Estimated by a model fitted to DFT

compound, system, functional, remark, transition level above valence band (0/-1) [eV]
m-hafnium oxide, Ta-Cu pair (Ta(Hf)–Cu(i)), ML-estimated DFT-HSE06, shallow levels aren't counted, 4.84